These calculated values have been blurred a little, so none is exact.

The value we adopt for the approximate PBE0 E_bind (isolated defects minus complex) for Mg_Sc^{0} + Si_Sc^{+1} -> (Mg_Sc-Si_Sc)^{+1} of a complex of Sc-site Mg and Sc-site Si (MgSc–SiSc) in cubic Sc2O3 (No. 206) is about 0.8 eV.
Going by approximate r2SCAN meta-GGA, the E_bind (isolated defects minus complex) for Al_Zr^{-1} + W_Hf^{0} -> (Al_Zr-W_Hf)^{-1} for Al on Zr's site next to W on Hf's site in HfZrO4 (Pc, an ordered alloy) should be about 0.30 eV.
The E_bind (isolated defects minus complex) for neutral pair from neutral constituents obtained with approximate HSE06 hybrid DFT for F on O's site next to Ga on Ge's site in rutile GeO2 (P42/mnm) is 4.20 eV.
What does approximate r2SCAN+rVV10 with HSE06 band edges give for the CBM of PtTe2 relative to ZnPS3 of a PtTe2/ZnPS3 van der Waals heterostructure? -0.9 eV.
Q: What is the approximate r2SCAN+rVV10 with HSE06 band edges VBM of ZrSe3 relative to PtSe2 for a PtSe2/ZrSe3 van der Waals heterostructure (remark: this method failed a lab check: barrier for holes)? A: about 0.55 eV.
Estimated segregation energy from bulk GaAs for manganese substituted for gallium or indium at the interface between In0.5Ga0.5P and the GaAs(001) substrate (1.56×10¹⁴ per cm²) (approximate HSE06 hybrid DFT): -0.24 eV.
We consider La interstitial migration in zircon-type ZrSiO4 (No. 141, 3+ charge state) (remark: In r2SCAN a form with the displaced host atom further from the guest, or the host further rearranged, lies up to 0.2 eV below the lowest compact form), for which the approximate HSE06 hybrid DFT migration barrier along [0 0 1] is 2.07 eV.
Approximate HSE06+SOC VBM of In0.8125Al0.1875As0.8125Sb0.1875 relative to GaAs0.0625Sb0.9375 for the In0.8125Al0.1875As0.8125Sb0.1875/GaAsSb (93.75% Sb) heterojunction, (110) orientation, at the in-plane lattice constant of InAs: about -0.82 eV.
The predicted E_c − ε(-1/0) for C on N's site next to a vacancy of N in h-BN (P63/mmc) (remark: C_N–v_N(0) has rearranged away from the named sites; C_N–v_N(-1) has rearranged away from the named sites), using approximate HSE06 hybrid DFT, is about 0.33 eV.
Turning to Ca migration by the vacancy mechanism in Ga2O3 (C2/m, β-phase, on Ga's site, paired with a vacancy of Ga, charge -4) (remark: The guest and the vacancy have formal charges of one sign, so they may repel, and be kept together only by the definition; In r2SCAN a form with the empty site further from the guest, or the host further rearranged, lies up to 0.5 eV below the lowest compact form; The r2SCAN search in 90 sites also met a path whose top is at only about 1.8 eV), the approximate HSE06 hybrid DFT migration barrier along [0 1 0] amounts to about 2.6 eV.
The table lists the approximate r2SCAN+rVV10 with HSE06 band edges Schottky barrier height for electrons for Pnma IrSi(010) on I-42d ZnSnP2(101) (remark: this method failed a lab check: a barrier's change between two metals on one substrate) as about 1.1 eV.
